Properties predicted by machine learning (not first-principles results):

BaMg2P2 (P-3m1, #164), Fe incorporated on the Mg sublattice, under the most favorable growth conditions for the defect; ML-r²SCAN+rVV10 with HSE06 band edges (remark: further charges may be stable); formation energy E_f of the defect with charge -1 for a Fermi level at the top of the valence band: 2.8 eV
ordered Hf0.5Zr0.5O2 (P2_1, #4), Al incorporated on the Zr sublattice, under the most favorable growth conditions for the defect; ML-r²SCAN with HSE06 band edges (remark: further charges may be stable); formation energy E_f of the defect with charge -1 for a Fermi level at the top of the valence band: 3.8 eV
In2Se2S (I4_1md, #109), Sn incorporated on the In sublattice, under the most favorable growth conditions for the defect; ML-r²SCAN+rVV10 with HSE06 band edges (remark: further charges may be stable); formation energy E_f of the defect with charge -1 for a Fermi level at the top of the valence band: 2.6 eV
BaSi4O9 (P321, #150), Si-site vacancy, under the most favorable growth conditions for the defect; ML-r²SCAN with HSE06 band edges (remark: further charges may be stable); formation energy E_f of the defect with charge -1 for a Fermi level at the top of the valence band: 8.3 eV
GaN (F-43m), interstitial H, in the growth that favours it most; ML-r²SCAN with HSE06 band edges (remark: further charges may be stable); formation energy E_f of the defect with charge -1 for a Fermi level at the top of the valence band: 5.8 eV
Cu2SiO4 (P2/c), Mn on Si's site, in the growth that favours it most; ML-r²SCAN with HSE06 band edges (remark: further charges may be stable); formation energy E_f of the defect with charge -1 for a Fermi level at the top of the valence band: 3.4 eV
Ba3Ti2O7 (I4/mmm, #139), C incorporated on the O sublattice, under the most favorable growth conditions for the defect; ML-r²SCAN with HSE06 band edges (remark: further charges may be stable); formation energy E_f of the defect with charge -1 for a Fermi level at the top of the valence band: 6.4 eV
Ga4GeSb2Te (I-42m, #121), Br incorporated on the Te sublattice, under the most favorable growth conditions for the defect; ML-r²SCAN+rVV10 with HSE06 band edges (remark: further charges may be stable); formation energy E_f of the defect with charge -1 for a Fermi level at the top of the valence band: 2.4 eV